Surrogate-model predictions for materials that may not exist

At the ML-r²SCAN level, tetragonal CeRu2Fe2 [I4/mmm] shows an elastic constant C44 of 30.1 GPa.
At the ML-r²SCAN level, tetragonal Ba9La3AlCo3Au24 [P4/mmm] shows a 633 nm reflectance of 51.1 %.